Learned estimates of DFT results (not first-principles results).

## Sr2NCl (R-3m)
ML-r2SCAN shifted to the HSE06 gap results
refractive index for 589 nm light polarised normal to the c axis: 2.16

## Li2SnCl4 (I-42d)
ML-r2SCAN shifted to the HSE06 gap + spin-orbit coupling results
refractive index for 589 nm light polarised normal to the c axis: 2.01

## Ba2 Cl1 Cu2 O8 Pb2 Sb1 (P4/mmm, #123)
ML-r2SCAN shifted to the HSE06 gap results
refractive index for 589 nm light polarised normal to the c axis: 2.48

## YHTe (P-6m2)
ML-r2SCAN shifted to the HSE06 gap + spin-orbit coupling results
refractive index for 589 nm light polarised normal to the c axis: 3.52

## SrCaVF6 (P-31c)
ML-r2SCAN+U shifted to the HSE06 gap results
refractive index for 589 nm light polarised normal to the c axis: 1.46

## Br5 H4 K1 (I41/a, #88)
ML-r2SCAN shifted to the HSE06 gap results
refractive index for 589 nm light polarised normal to the c axis: 1.75

## Ca4 O6 Sn1 (R-3c, #167)
ML-r2SCAN shifted to the HSE06 gap results
refractive index for 589 nm light polarised normal to the c axis: 1.88

## Ni1 O24 P6 Sb2 Ti3 (R3, #146)
ML-r2SCAN+U shifted to the HSE06 gap results
refractive index for 589 nm light polarised normal to the c axis: 1.87

## Ba1 Br1 H3 Sr1 (P3m1, #156)
ML-r2SCAN shifted to the HSE06 gap results
refractive index for 589 nm light polarised normal to the c axis: 2.06

## Cl1 H1 S1 Zr1 (R3m, #160)
ML-r2SCAN+rVV10 shifted to the HSE06 gap results
refractive index for 589 nm light polarised normal to the c axis: 2.88

## Zn2GaRh3Se8 (R-3m)
ML-r2SCAN shifted to the HSE06 gap results
refractive index for 589 nm light polarised normal to the c axis: 4.32

## Ca1 Mg1 O4 Pb2 (I-42m, #121)
ML-r2SCAN shifted to the HSE06 gap results
refractive index for 589 nm light polarised normal to the c axis: 2.49

## Ca1 Cl6 Rb1 Tl1 (P312, #149)
ML-r2SCAN+rVV10 shifted to the HSE06 gap results
refractive index for 589 nm light polarised normal to the c axis: 1.75

## Br6 Pd1 Se1 (R-3, #148)
ML-r2SCAN shifted to the HSE06 gap results
refractive index for 589 nm light polarised normal to the c axis: 3.70

## Al1 O2 Tl1 (R-3m, #166)
ML-r2SCAN shifted to the HSE06 gap results
refractive index for 589 nm light polarised normal to the c axis: 3.09

## CsRb4TlInCl9 (R3)
ML-r2SCAN+rVV10 shifted to the HSE06 gap results
refractive index for 589 nm light polarised normal to the c axis: 1.71

## Bi1 Na1 Te2 (R-3m, #166)
ML-r2SCAN+rVV10 shifted to the HSE06 gap results
refractive index for 589 nm light polarised normal to the c axis: 5.34

## SnPb3S4 (R3m)
ML-r2SCAN+rVV10 shifted to the HSE06 gap results
refractive index for 589 nm light polarised normal to the c axis: 4.58

## SrTaMoO6 (P42nm)
ML-r2SCAN+U shifted to the HSE06 gap results
refractive index for 589 nm light polarised normal to the c axis: 2.43

## gallium orthoniobate (I41md, #109)
ML-r2SCAN shifted to the HSE06 gap results
refractive index for 589 nm light polarised normal to the c axis: 2.22

## MgMnCoPbO6 (R3)
ML-r2SCAN+U shifted to the HSE06 gap results
refractive index for 589 nm light polarised normal to the c axis: 2.86

## AgGaNpBr6 (P-31c)
ML-r2SCAN+rVV10 shifted to the HSE06 gap results
refractive index for 589 nm light polarised normal to the c axis: 2.29

## Hf1 Rb3 S8 Y3 (R-3m, #166)
ML-r2SCAN+rVV10 shifted to the HSE06 gap results
refractive index for 589 nm light polarised normal to the c axis: 2.35

## FrLiMoO4 (P31c)
ML-r2SCAN shifted to the HSE06 gap results
refractive index for 589 nm light polarised normal to the c axis: 1.79

## H6 La1 Rb2 Rh1 (P-3m1, #164)
ML-r2SCAN shifted to the HSE06 gap results
refractive index for 589 nm light polarised normal to the c axis: 2.06

## Rb2K2OI2 (I4/mmm)
ML-r2SCAN+rVV10 shifted to the HSE06 gap results
refractive index for 589 nm light polarised normal to the c axis: 1.73

## KRbTiFeBr7 (P4/mmm)
ML-r2SCAN+U+rVV10 shifted to the HSE06 gap results
refractive index for 589 nm light polarised normal to the c axis: 1.94

## Ca1 O24 Ti4 V6 (R-3, #148)
ML-r2SCAN shifted to the HSE06 gap results
refractive index for 589 nm light polarised normal to the c axis: 2.20

## Ag2 Co1 F4 (I-42m, #121)
ML-r2SCAN+U+rVV10 shifted to the HSE06 gap results
refractive index for 589 nm light polarised normal to the c axis: 1.73

## Cs2CaI2Cl2 (I4/mmm)
ML-r2SCAN+rVV10 shifted to the HSE06 gap results
refractive index for 589 nm light polarised normal to the c axis: 1.77

## NaBiS2 (R-3m)
ML-r2SCAN+rVV10 shifted to the HSE06 gap results
refractive index for 589 nm light polarised normal to the c axis: 3.37

## Si1 Sr1 Te4 Tl2 (I-42m, #121)
ML-r2SCAN+rVV10 shifted to the HSE06 gap results
refractive index for 589 nm light polarised normal to the c axis: 3.81